Surrogate-model predictions

Calculations on Cu_i migration in SiC (silicon carbide) [P63mc, no. 186] (4H, q = 0) with ML-estimated r²SCAN yield a migration barrier of 1.22 eV.